Compound & Functional & Remark & Work of separation [J/m²] \\
\hline
CsCl-type NdZn(110) grown on tetragonal thallium monoselenide (100) & ML-r²SCAN+rVV10 & this method failed a lab check & 2.0 \\
Fd-3m La2Hf2O7(110) on Pm-3m PrMg(111) & ML-r²SCAN+rVV10 & this method failed a lab check & 1.4 \\
tetragonal Cu$_2$ZnSiTe$_4$(001) grown on cubic scandium arsenide (100) & ML-r²SCAN+rVV10 & this method failed a lab check & 0.7 \\
Cmcm CsCuO(100) on P-6m2 TaC(10-11) & ML-r²SCAN+rVV10 & this method failed a lab check & 1.7 \\
Pm-3m PrHg(110) on P31c Si3N4(10-10) & ML-r²SCAN+rVV10 & this method failed a lab check & 2.8 \\
hexagonal Nb$_5$N$_6$(0001) grown on half-Heusler TmNiSb(110) & ML-r²SCAN+rVV10 & this method failed a lab check & 2.1 \\
Pm-3m YAg(110) on P3221 SiO2(01-11) & ML-r²SCAN+rVV10 & this method failed a lab check & 2.4 \\
titanium disilicide (010) (Cmcm) grown on tetragonal diiron boride (101) & ML-r²SCAN+rVV10 & this method failed a lab check & 3.8 \\
Pm-3m MgAu(110) on P63/mmc Ti2AlN(0001) & ML-r²SCAN+rVV10 & this method failed a lab check & 3.3 \\
tetragonal dizirconium silicide (001) grown on orthorhombic iron diselenide (001) & ML-r²SCAN+rVV10 & this method failed a lab check & 3.3 \\
P63/mmc AuSn(10-11) on I4/mcm Mo5Si3(100) & ML-r²SCAN+rVV10 & this method failed a lab check & 3.0 \\
P4/mmm Ba2Nb5O9(001) on I41/amd Mo2N(100) & ML-r²SCAN+rVV10 & this method failed a lab check & 2.6 \\